Machine-learning estimates, not calculations

crystal & method & remark & work of separation [J/m2] \\
\hline
Li3Sb(111) (Fm-3m) deposited on CaSnO3(0001) (R-3) & surrogate r2SCAN+rVV10 & - & 1.14 \\
HfTe2(0001) (P-3m1) deposited on SrCaGe(001) (Pnma) & surrogate r2SCAN+rVV10 & this method failed a lab check: work of separation & 0.78 \\
Mg(0001) (P6_3/mmc) deposited on Zr3Te(101) (I-4) & surrogate r2SCAN+rVV10 & - & 1.61 \\
Co2Si(100) (Pnma) deposited on Cr2AlC(0001) (P6_3/mmc) & surrogate r2SCAN+rVV10 & - & 5.16 \\
Y2C(10-14) (R-3m) deposited on Ni(100) (Fm-3m) & surrogate r2SCAN+rVV10 & - & 3.06 \\
Pm-3m YPt3(100) on Pm-3m SrHg(100) & surrogate r2SCAN+rVV10 & - & 3.32 \\
Fm-3m Rh(110) on Pnma LaFeO3(100) & surrogate r2SCAN+rVV10 & this method failed a lab check: work of separation & 1.87 \\
MoO2(010) (P2_1/c) deposited on K3As(0001) (P6_3/mmc) & surrogate r2SCAN+rVV10 & this method failed a lab check: work of separation & 1.06 \\
TlI(001) (Cmcm) deposited on SnS2(0001) (P-3m1) & surrogate r2SCAN+rVV10 & - & 0.25 \\
Fm-3m Pd(111) on Pm-3m BaSnO3(110) & surrogate r2SCAN+rVV10 & this method failed a lab check: work of separation & 1.57 \\
YRh2(111) (Fd-3m) deposited on ZrB2(10-11) (P6/mmm) & surrogate r2SCAN+rVV10 & - & 3.57 \\
CuAu(101) deposited on HfN(001) (rock salt structure) & surrogate r2SCAN+rVV10 & this method has passed no lab check, and failed one on pairs that react & 2.74 \\
Hf2Te(001) (C2/m) deposited on SnSb2Te4(0001) (R-3m) & surrogate r2SCAN+rVV10 & this method failed a lab check: work of separation & 0.67 \\
C2/m NbAs2(001) on R-3m Sr2NI(10-11) & surrogate r2SCAN+rVV10 & this method failed a lab check: work of separation & 0.76 \\
P63/mmc Hf(10-10) on Fm-3m Pd(100) & surrogate r2SCAN+rVV10 & - & 5.62 \\
Li2ZrF6(10-10) (P-31m) deposited on Ba2ZnAs2(010) (Ibam) & surrogate r2SCAN+rVV10 & - & 0.62 \\
Ta(110) (Im-3m) deposited on Nb4O5(100) (P4_2/nmc) & surrogate r2SCAN+rVV10 & - & 4.45 \\
ZrTe5(010) (Cmcm) deposited on Nb2C(100) (Pnma) & surrogate r2SCAN+rVV10 & - & 1.98 \\
LiPd(10-10) (P-6m2) deposited on AgCuS(010) (Cmcm) & surrogate r2SCAN+rVV10 & this method failed a lab check: work of separation & 2.13 \\
Ti2O(0001) (P-3m1) deposited on RuGa2(111) (Fddd) & surrogate r2SCAN+rVV10 & this method failed a lab check: work of separation & 3.54 \\
NbN(10-12) (P-6m2) deposited on AuSn4(010) (Ccce) & surrogate r2SCAN+rVV10 & - & 2.81 \\
P63/mcm Sc5Ge3(0001) on P-3m1 La2O3(01-11) & surrogate r2SCAN+rVV10 & this method failed a lab check: work of separation & 1.47 \\
TiC(100) (Fm-3m) deposited on Ba2PdF6(100) (Cmce) & surrogate r2SCAN+rVV10 & this method failed a lab check: work of separation & 1.09 \\
Fm-3m CoSi2(111) on Fm-3m Al(100) & surrogate r2SCAN+rVV10 & - & 2.21 \\
HoTl(100) (Pm-3m) deposited on NdS(100) (Fm-3m) & surrogate r2SCAN+rVV10 & - & 1.5 \\
I41md TaAs(103) on P63/mmc Zr2InN(10-10) & surrogate r2SCAN+rVV10 & - & 1.82 \\
I4/mmm Cs2HgO2(101) on Pm-3m KZnF3(100) & surrogate r2SCAN+rVV10 & - & 0.66 \\
B13C2(01-12) (R-3m) deposited on Bi2Al4O9(010) (Pbam) & surrogate r2SCAN+rVV10 & this method failed a lab check: work of separation & 1.17 \\
Ca3GeO(110) (Imma) deposited on CrI3(0001) (R-3) & surrogate r2SCAN+rVV10 & - & 0.69 \\
Co2FeAl(110) (Fm-3m) deposited on K2PtCl6(110) (Fm-3m) & surrogate r2SCAN+rVV10 & this method failed a lab check: work of separation & 1.13 \\
YGa2(10-11) (P6/mmm) deposited on Ti5Se4(100) (I4/m) & surrogate r2SCAN+rVV10 & - & 1.13 \\
P63/mmc InSe(0001) on Fm-3m MgO(100) & surrogate r2SCAN+rVV10 & - & 0.28 \\